Machine-learning estimates, not calculations

formula	space group	case	theory	remark	result
ceria (CeO₂)	-	Crᵢ-La_Ce	surrogate HSE06	shallow levels aren't counted	(+/0) level relative to the valence band maximum 2.67 eV
alpha-quartz germanium dioxide	#152	Sn_Ge-S_O	ML-predicted HSE06	shallow levels aren't counted	(2+/+) level relative to the valence band maximum 1.35 eV
3C-SiC	F-43m	N on C's site next to Re on C's site	ML-predicted HSE06	shallow levels aren't counted	(2+/+) level relative to the valence band maximum 1.75 eV
2H-molybdenum disulfide	#194	P_S-In_Mo	estimated HSE06	shallow levels aren't counted	(-/2-) level relative to the valence band maximum 0.52 eV
aluminum nitride (AlN)	-	Ti_Al-P_N	ML-HSE06	shallow levels aren't counted	(0/-) level relative to the valence band maximum 4.79 eV
hafnon (hafnium silicate)	-	Y_Si-Cd_Hf	estimated HSE06	shallow levels aren't counted	(2-/3-) level relative to the valence band maximum 2.21 eV
gallium nitride (GaN)	-	Nᵢ-Se_N	ML-predicted HSE06	shallow levels aren't counted	(+/0) level relative to the valence band maximum 1.49 eV
CuAu-type In₀.₅Ga₀.₅As	-	Va_As-Va_As, ordered alloy phase	ML-estimated HSE06	shallow levels aren't counted	(2+/+) level relative to the valence band maximum 0.5 eV
ZrSiO4	I41/amd	Hf on Zr's site next to interstitial Cl	surrogate HSE06	shallow levels aren't counted	(-/2-) level relative to the valence band maximum 6.26 eV
alpha-quartz silica	#154	Y_Si-Al_Si	ML-estimated HSE06	shallow levels aren't counted	(0/-) level relative to the valence band maximum 1.89 eV
ordered Hf₀.₅Zr₀.₅O₂	#7	Va_Hf-Y_Zr, ordered alloy phase	surrogate HSE06	shallow levels aren't counted	(-/2-) level relative to the valence band maximum 1.87 eV
rhombohedral perovskite lanthanum aluminate	-	C_Al-C_Al	ML-estimated HSE06	shallow levels aren't counted	(3+/2+) level relative to the valence band maximum 0.6 eV
2H-tungsten diselenide	#194	complex formed by a W self-interstitial and a vanadium interstitial defect	estimated HSE06	shallow levels aren't counted	(+/0) level relative to the valence band maximum 1.17 eV
InGaZnO4	P2/m	Ag on Ga's site next to Ba on In's site, an ordered alloy	ML-predicted HSE06	shallow levels aren't counted	(-/2-) level relative to the valence band maximum 1.34 eV
tetragonal SrTiO3	I4/mcm	F on O's site next to Li on Sr's site	surrogate HSE06	shallow levels aren't counted	(+/0) level relative to the valence band maximum 0.32 eV
β-silicon nitride	#176	P_N-C_Si	ML-predicted HSE06	shallow levels aren't counted	(2-/4-) level relative to the valence band maximum 5.48 eV
bixbyite In2O3	Ia-3	C on In's site next to Cu on In's site	estimated HSE06	shallow levels aren't counted	(0/-) level relative to the valence band maximum 1.66 eV
zinc-blende GaP	F-43m	Br on P's site next to a vacancy of P	estimated HSE06	shallow levels aren't counted	(+/0) level relative to the valence band maximum 1.44 eV
sinoite (disilicon dinitride oxide)	-	Cuᵢ-Cd_Si	estimated HSE06	shallow levels aren't counted	(-/3-) level relative to the valence band maximum 6 eV
cadmium telluride (CdTe)	-	Si_Te-P_Te	estimated HSE06	shallow levels aren't counted	(+/-) level relative to the valence band maximum 0.42 eV
hafnium oxide (HfO₂)	#29	Coᵢ-W_Hf	ML-predicted HSE06	shallow levels aren't counted	(3+/2+) level relative to the valence band maximum 2.8 eV
h-BN	P63/mmc	Mg on B's site next to a vacancy of B	ML-estimated HSE06	shallow levels aren't counted	(0/-) level relative to the valence band maximum 2.28 eV
zinc blende Si₀.₅Ge₀.₅	#216	B_Si-Au_Ge, ordered alloy phase	surrogate HSE06	shallow levels aren't counted	(0/-) level relative to the valence band maximum 0.4 eV
silicon (Si)	-	Fᵢ-Ag_Si	surrogate HSE06	shallow levels aren't counted	(+/0) level relative to the valence band maximum 0.44 eV